ML-r2SCAN gives Mn$_{6}$Co$_{5}$Ge (space group Cmmm) a universal anisotropy of 0.7.
ML-r2SCAN+U gives Ca5La2Mn8O24 (space group Pm) a universal anisotropy of 0.06.
ML-r2SCAN predicts that CaMg$_{3}$GeN$_{4}$ (space group I4$_{1}$/a) has a universal anisotropy of 0.21.
ML-r2SCAN gives ScMgCo (space group I4/mmm) a universal anisotropy of 0.7.
ML-r2SCAN+U predicts that In2Co(SO4)2(SiO3)2 (space group P-1) has a universal anisotropy of 1.1.
ML-r2SCAN predicts that Zr$_{2}$AuGe$_{2}$ (space group P4/mbm) has a universal anisotropy of 0.8.
ML-r2SCAN gives Y$_{3}$AuGe$_{3}$ (space group C2/m) a universal anisotropy of 0.19.
ML-r2SCAN gives Mg$_{12}$Zn$_{4}$CoRh (space group R-3m) a universal anisotropy of 0.6.
ML-r2SCAN predicts that La2Si3O9 (space group C2/m) has a universal anisotropy of 0.9.
ML-r2SCAN gives Y$_{2}$Ni$_{4}$InSn (space group Pmma) a universal anisotropy of 0.4.
ML-r2SCAN predicts that BaTiNiAs$_{2}$ (space group I-4m2) has a universal anisotropy of 0.25.
ML-r2SCAN+rVV10 gives H15C15N4ClO7 (space group P21) a universal anisotropy of 2.8.
ML-r2SCAN predicts that Cs$_{2}$LiMn$_{2}$MoC$_{6}$N$_{8}$ (space group C2/c) has a universal anisotropy of 3.
ML-r2SCAN predicts that BaCdMnS3 (space group Cmcm) has a universal anisotropy of 0.9.
ML-r2SCAN predicts that SrPt2ZnAl (space group I-4m2) has a universal anisotropy of 0.27.
ML-r2SCAN gives SrLaPt$_{4}$ (space group F-43m) a universal anisotropy of 0.17.
ML-r2SCAN predicts that Li$_{2}$PbGeO$_{4}$ (space group I-42m) has a universal anisotropy of 1.0.
ML-r2SCAN+U predicts that NiAlW2O8 (space group P1) has a universal anisotropy of 0.3.
ML-r2SCAN predicts that RhPt$_{2}$Au (space group P4/mmm) has a universal anisotropy of 0.5.
ML-r2SCAN gives BaAl$_{2}$Mo$_{2}$O$_{7}$F$_{2}$ (space group P-1) a universal anisotropy of 1.4.
ML-r2SCAN gives Fe$_{13}$AgIr$_{3}$Ru$_{7}$ (space group P4/nmm) a universal anisotropy of 0.4.
ML-r2SCAN gives LaZn4 (space group I4/m) a universal anisotropy of 1.5.
ML-r2SCAN gives MgZr$_{2}$PaAl$_{3}$Os$_{2}$ (space group P2$_{1}$/c) a universal anisotropy of 0.6.
ML-r2SCAN gives V$_{3}$MoCr$_{4}$ (space group Pmmm) a universal anisotropy of 0.9.